Approximate values: calculated results with some random noise added.

With exchange and correlation described by approximate DFT-HSE06, the (0/1-) CTL below the CBM for a selenium substitutional on sulfur complexed with a carbon substitutional on sulfur (Se_{S}–C_{S}) in 2H-molybdenum disulfide (remark: C_S–Se_S(-1) has its parts in two layers) is -0.17 eV.
The value we adopt for the approximate DFT-HSE06 (1-/3-) CTL below the CBM of a tantalum substitutional on zirconium complexed with a gallium substitutional on zirconium (Ta_{Zr}–Ga_{Zr}) in baddeleyite (zirconia) (remark: some electrons of Ga_Zr–Ta_Zr(-3) may be the host's own) is 0.49 eV.
For the (1-/3-) CTL above the VBM of interstitial oxygen complexed with an aluminum substitutional on silicon (O_{i}–Al_{Si}) in β-silicon nitride (P6_3/m) (remark: the host may rearrange around Al_Si–O_i(-3)), approximate DFT-HSE06 yields about 3.0 eV.
For an oxygen substitutional on sulfur complexed with a carbon substitutional on sulfur (O_{S}–C_{S}) in 2H-tungsten disulfide (P6_3/mmc) (remark: C_S–O_S(0) has its parts in two layers), we find the approximate DFT-HSE06 E_b for neutral defects (energy released on pairing) to be -0.09 eV.
The approximate r2SCAN+rVV10 with HSE06 band edges conduction band offset (Mo0.25W0.75S2 relative to MoTe2) for a MoxW1−xS2 (x = 0.25)/MoTe2 heterobilayer is 0.04 eV.
Result for interstitial hydrogen complexed with a titanium substitutional on hafnium (H_{i}–Ti_{Hf}) in zircon-type hafnium silicate, approximate DFT-HSE06 level, E_b for neutral defects (energy released on pairing): about 3.8 eV.
According to approximate DFT-HSE06, the E_b for n-type limit, E_F = E_c (energy released on pairing) for interstitial sodium complexed with substitutional indium (Na_{i}–In_{Si}) in c-silicon equals 0.53 eV.
Using approximate DFT-HSE06, we find that the E_b for neutral defects (energy released on pairing) for Zr on Hf's site next to Zr on Hf's site in monoclinic HfO2 (P21/c) is 0.35 eV.
For a film of Ni3Se2(10-11) [R32] on Ga2AsP(100) [P-4m2] [zincblende (110)] (remark: this method failed a lab check: a barrier's change between two metals on one substrate), the approximate r2SCAN+rVV10 with HSE06 band edges p-type barrier height is 0.20 eV.
Property: interface segregation energy with respect to a bulk-like site in Al0.25Ga0.75As; system: B in place of Al or Ga at the interface of Al0.25Ga0.75As on GaAs(001) (1.56×10¹⁴ per cm²); approximate DFT-HSE06 value: about -0.07 eV.
What does approximate r2SCAN+rVV10 with HSE06 band edges give for the conduction band offset (InGaSb2 relative to Zn2SnO4) of InGaSb2(100) [P-4m2] [zincblende (110)] on Zn2SnO4(100) [Imma] [spinel (110)]? -0.40 eV.
The migration energy (E_m) for three-dimensional transport that approximate DFT-r2SCAN assigns to diffusion of phosphorus-site arsenic via phosphorus vacancies in gallium phosphide (F-43m, zinc-blende, q=+1) is about 2.71 eV.
The table lists the approximate r2SCAN (VASP, relaxed, spin orbit: False) electron Schottky barrier shift Δφ_Bn for an amorphous Ti0.62(Si,Ge)0.38 contact on Si0.5Ge0.5 (sample 2) with the Ge atom at site 2 of layer 1 (coordinated to 1 Ti, 1 Ge and 2 Si) replaced by Sb as -0.20 eV.
